Surrogate-model predictions

hafnon (HfSiO4), Zr-B pair (Zr_Si–B_Si) by ML-estimated DFT-HSE06 => pairing energy for B_Si^{0} + Zr_Si^{0} -> (B_Si–Zr_Si)^{0} (isolated defects minus complex) 0.42 eV